Cs$_{2}$Ag$_{2}$ZrSe$_{2}$O$_{2}$ in C2
functional: ML-r2SCAN+rVV10
mean electron effective mass: 0.42 electron masses

La$_{7}$BiO$_{12}$ (lanthanum bismuth oxide) in P3m1
functional: ML-r2SCAN+rVV10
mean electron effective mass: 2.19 electron masses

CaInCrS$_{4}$ (calcium indium chromium sulfide) in Imma
functional: ML-HSE06 with spin-orbit coupling where it matters, over all directions
mean electron effective mass: 0.73 electron masses

Sr3In2P4 in C2/m
functional: ML-r2SCAN+rVV10
mean electron effective mass: 0.31 electron masses

K$_{12}$Ra$_{3}$SrFe$_{8}$O$_{36}$ in Cmc2$_{1}$
functional: ML-r2SCAN+U
mean electron effective mass: 13.2 electron masses

Te$_{19}$H$_{15}$NO$_{2}$W in P-1
functional: ML-r2SCAN+rVV10
mean electron effective mass: 0.99 electron masses

LiSmTe$_{2}$ (lithium samarium telluride) in R-3m
functional: ML-r2SCAN+rVV10
mean electron effective mass: 0.41 electron masses

BaSr$_{10}$CaSe$_{12}$ (barium strontium calcium selenide) in P-1
functional: ML-r2SCAN+rVV10
mean electron effective mass: 0.41 electron masses